Estimates, from a fitted model

# ML-estimated room-temperature thermal conductivity [W/mK]; ML-estimated bulk modulus [gigapascals]; ML-estimated highest optical phonon frequency [cm⁻¹]; ML-estimated atomic volume [Å³]
AlOs2HO6 is 5.7 194 1375 9.71
Zn0.84Be0.16Se is 4.67 69 468 21.7
SnPbSe2 is 0.95 48.2 67.0 27.7
Sm0.1Nd1.9NCl3 is 1.27 55 442 23.5
Na2AgBiBr6 is 0.287 20.2 186 30.9
MnTl2As1.7Sb0.3S5 is 0.62 26.3 390 24.6
SrGa2S4 [Pnma] is 2.01 41.5 411 23.4
Sc3Ni3Sb4 is 4.50 101 264 18.96
Ba4F6S is 1.90 52 355 21.2
Ta0.96Nb0.04B0.996 is 62 302 680 11.23
Zr1.064Hf0.056Ir0.98Sb0.9 is 6.8 160 221 20.4
F10InEu6Br is 1.62 60 354 18.05
Cs3Sb2Br2I7 is 0.271 12.6 175 44.2
Gd6Sc6Ti3Ga2O27 is 1.86 160 773 12.34
Zn6SnTe4Se3 is 1.32 46.7 228 26.7
MnSe3As is 3.41 32.6 292 23.8